| Compound | Functional | Remark | Result |
|---|---|---|---|
| β-Al0.75In0.5Ga0.75O3/β-Al1.25Ga0.75O3 heterojunction, coherently strained to (001)-oriented β-Ga2O3 | an ML model of a dielectric-dependent hybrid with spin–orbit coupling | this method failed a lab check | VBO (β-Al0.75In0.5Ga0.75O3 relative to β-Al1.25Ga0.75O3) 0.33 eV |
| PbZr0.5Ti0.5O3/SrHf0.75Ti0.25O3 heterojunction, coherently strained to (001)-oriented SrTiO3 | an ML model of a dielectric-dependent hybrid with spin–orbit coupling | this method failed a lab check | VBO (PbZr0.5Ti0.5O3 relative to SrHf0.75Ti0.25O3) 1.33 eV |
| BaTiO3/KTa0.5Nb0.5O3 heterojunction, coherently strained to (001)-oriented SrTiO3 | an ML model of a dielectric-dependent hybrid with spin–orbit coupling | this method failed a lab check | VBO (BaTiO3 relative to KTa0.5Nb0.5O3) 0.47 eV |
| β-Al0.5In0.5GaO3/β-AlIn0.25Ga0.75O3 heterojunction, coherently strained to (010)-oriented β-Ga2O3 | an ML model of a dielectric-dependent hybrid with spin–orbit coupling | this method failed a lab check | VBO (β-Al0.5In0.5GaO3 relative to β-AlIn0.25Ga0.75O3) 0.29 eV |
| β-Al0.75Ga1.25O3/β-In0.25Ga1.75O3 heterojunction, coherently strained to (010)-oriented β-Al1.5In0.25Ga0.25O3 | an ML model of a dielectric-dependent hybrid with spin–orbit coupling | this method failed a lab check | VBO (β-Al0.75Ga1.25O3 relative to β-In0.25Ga1.75O3) 0.01 eV |
| CaSn0.5Ge0.5O3/PbTiO3 heterojunction, coherently strained to (001)-oriented LSAT | an ML model of a dielectric-dependent hybrid with spin–orbit coupling | this method failed a lab check | VBO (CaSn0.5Ge0.5O3 relative to PbTiO3) -1.94 eV |
| La0.5Y0.5GaO3/AgTa0.5Sb0.5O3 on NdScO3(001) | an ML model of a dielectric-dependent hybrid with spin–orbit coupling | this method failed a lab check | VBO (La0.5Y0.5GaO3 relative to AgTa0.5Sb0.5O3) -0.45 eV |
| β-In0.25Ga1.75O3/β-Al1.25In0.25Ga0.5O3 heterojunction, coherently strained to (001)-oriented β-Al0.5In0.25Ga1.25O3 | an ML model of a dielectric-dependent hybrid with spin–orbit coupling | this method failed a lab check | VBO (β-In0.25Ga1.75O3 relative to β-Al1.25In0.25Ga0.5O3) 0.22 eV |
| Sr0.5Pb0.5HfO3/Ba0.5Sr0.5TiO3 on BaTiO3(001) | an ML model of a dielectric-dependent hybrid with spin–orbit coupling | this method failed a lab check | VBO (Sr0.5Pb0.5HfO3 relative to Ba0.5Sr0.5TiO3) 0.49 eV |
| PbTiO3/LaAl0.5Sc0.5O3 heterojunction, coherently strained to (001)-oriented K0.5Na0.5NbO3 | an ML model of a dielectric-dependent hybrid with spin–orbit coupling | this method failed a lab check | VBO (PbTiO3 relative to LaAl0.5Sc0.5O3) 1.18 eV |
| SrTiO3/Ba0.5Sr0.5Sn0.5Ti0.5O3 heterojunction, coherently strained to (001)-oriented SrTiO3 | an ML model of a dielectric-dependent hybrid with spin–orbit coupling | this method failed a lab check | VBO (SrTiO3 relative to Ba0.5Sr0.5Sn0.5Ti0.5O3) 0.63 eV |
| β-Al0.25In0.25Ga1.5O3/β-AlGaO3 on β-Al1.25In0.5Ga0.25O3(001) | an ML model of a dielectric-dependent hybrid with spin–orbit coupling | this method failed a lab check | VBO (β-Al0.25In0.25Ga1.5O3 relative to β-AlGaO3) 0.10 eV |
| KTaO3/La0.5Y0.5LuO3 heterojunction, coherently strained to (001)-oriented SrTiO3 | an ML model of a dielectric-dependent hybrid with spin–orbit coupling | this method failed a lab check | VBO (KTaO3 relative to La0.5Y0.5LuO3) -0.72 eV |
| KTaO3/AgNbO3 heterojunction, coherently strained to (001)-oriented YInO3 | an ML model of a dielectric-dependent hybrid with spin–orbit coupling | this method failed a lab check | VBO (KTaO3 relative to AgNbO3) -0.85 eV |
| β-Al0.75Ga1.25O3/β-Al0.75In0.25GaO3 heterojunction, coherently strained to (010)-oriented β-Ga2O3 | an ML model of a dielectric-dependent hybrid with spin–orbit coupling | this method failed a lab check | VBO (β-Al0.75Ga1.25O3 relative to β-Al0.75In0.25GaO3) 0.00 eV |
| La0.5Y0.5ScO3/SrSn0.25Ti0.75O3 on Ba0.5Sr0.5TiO3(001) | an ML model of a dielectric-dependent hybrid with spin–orbit coupling | this method failed a lab check | VBO (La0.5Y0.5ScO3 relative to SrSn0.25Ti0.75O3) -0.04 eV |